Surrogate-model predictions

m-ZrO2, aluminum–manganese defect pair (Al_Zr–Mn_i) by surrogate HSE (remark: shallow levels aren't counted) => trap level Et − Ev (1+/0) 3.02 eV
α-quartz SiO2 (P3221), vacancy of O next to interstitial K by surrogate HSE (remark: shallow levels aren't counted) => trap level Et − Ev (1+/0) 6.05 eV
HfZrO4 (Pc, #7), tantalum–titanium defect pair (Ta_Hf–Ti_Hf), ordered arrangement of the alloy atoms by estimated HSE (remark: shallow levels aren't counted) => trap level Et − Ev (4-/5-) 5.53 eV
AlN, silicon–lithium defect pair (Si_N–Li_i) by ML-HSE (remark: shallow levels aren't counted) => trap level Et − Ev (2+/1+) 1.66 eV
bixbyite In2O3 (Ia-3), vacancy of O next to interstitial Li by surrogate HSE (remark: shallow levels aren't counted) => trap level Et − Ev (3+/2+) 2.25 eV
bixbyite scandium(III) oxide, substitutional sodium on the scandium site paired with substitutional lithium on the scandium site by ML-estimated HSE (remark: shallow levels aren't counted) => trap level Et − Ev (0/1-) 1.09 eV
InGaZnO4 (P2/m), Be on Zn's site next to La on In's site, an ordered alloy by ML-HSE (remark: shallow levels aren't counted) => trap level Et − Ev (1+/0) 0.42 eV
MgO, gallium–niobium defect pair (Ga_Mg–Nb_Mg) by surrogate HSE (remark: shallow levels aren't counted) => trap level Et − Ev (2+/1+) 4.94 eV
sphalerite (ZnS), tantalum–potassium defect pair (Ta_Zn–K_i) by estimated HSE (remark: shallow levels aren't counted) => trap level Et − Ev (1+/0) 2.52 eV
monoclinic HfO2 (P21/c), Nb on Hf's site next to W on Hf's site by surrogate HSE (remark: shallow levels aren't counted) => trap level Et − Ev (2+/1+) 3.3 eV
Si, phosphorus–iron defect pair (P_Si–Fe_i) by estimated HSE (remark: shallow levels aren't counted) => trap level Et − Ev (2+/1+) 0.28 eV
hexagonal BN, vacancy–fluorine defect pair (Va_B–F_i) by surrogate HSE (remark: shallow levels aren't counted) => trap level Et − Ev (1-/2-) 3.66 eV
CaF2 (Fm-3m, #225), cadmium–niobium defect pair (Cd_Ca–Nb_Ca) by surrogate HSE (remark: shallow levels aren't counted) => trap level Et − Ev (1+/0) 7.19 eV
hexagonal La2O3, magnesium–zirconium defect pair (Mg_La–Zr_La) by ML-HSE (remark: shallow levels aren't counted) => trap level Et − Ev (0/2-) 4.88 eV
diamond (C), gold–sulfur defect pair (Au_C–S_C) by ML-predicted HSE (remark: shallow levels aren't counted) => trap level Et − Ev (0/1-) 2.93 eV
3C-SiC (F-43m, #216), copper–fluorine defect pair (Cu_i–F_i) by ML-predicted HSE (remark: shallow levels aren't counted) => trap level Et − Ev (2+/0) 0.37 eV
beta-Ga2O3 (C2/m, #12), arsenic–iron defect pair (As_Ga–Fe_Ga) by surrogate HSE (remark: shallow levels aren't counted) => trap level Et − Ev (0/1-) 3.74 eV
molybdenite (MoS2) (P63/mmc, #194), copper–rhenium defect pair (Cu_Mo–Re_Mo) by estimated HSE (remark: shallow levels aren't counted) => trap level Et − Ev (1-/2-) 0.96 eV
α-Al2O3 (R-3c, #167), copper–copper defect pair (Cu_i–Cu_i) by surrogate HSE (remark: shallow levels aren't counted) => trap level Et − Ev (0/2-) 7.74 eV
beta-Si3N4 (P63/m), Sb on Si's site next to interstitial Li by surrogate HSE (remark: shallow levels aren't counted) => trap level Et − Ev (2+/0) 2.66 eV
cubic Y2O3 (Ia-3, #206), zirconium–copper defect pair (Zr_Y–Cu_i) by estimated HSE (remark: shallow levels aren't counted) => trap level Et − Ev (2+/0) 4.47 eV
ZnO, cadmium–vacancy defect pair (Cd_Zn–Va_Zn) by ML-predicted HSE (remark: shallow levels aren't counted) => trap level Et − Ev (0/1-) 0.77 eV
Ge, gallium–chromium defect pair (Ga_Ge–Cr_i) by ML-HSE (remark: shallow levels aren't counted) => trap level Et − Ev (1+/0) 0.41 eV
HfSiO4 (I41/amd), Br on O's site next to Zn on Hf's site by ML-estimated HSE (remark: shallow levels aren't counted) => trap level Et − Ev (2+/1+) 0.25 eV